- amorphous Si48Al22Ba21Mg9 oxide: ML-r²SCAN (remark: a learned potential made the glass) static dielectric constant 7.8